Surrogate-model predictions

surrogate DFT-HSE06 predicts that Ca on Hf's site next to interstitial Co in monoclinic HfO2 (P21/c) (remark: shallow levels aren't counted) has a (0/-) acceptor level below the conduction band of 2.35 eV.